Estimates for ideal, clean interfaces

Pm-3m RuAl(110) on Pnnm Zr2Se(100)
functional: ML-predicted r²SCAN+rVV10
W_sep: 2.6 J m⁻²

TiO2(100) [P42/mnm]/PbFCl-type BaHCl(001) interface
functional: ML-predicted r²SCAN+rVV10
W_sep: 0.62 J m⁻²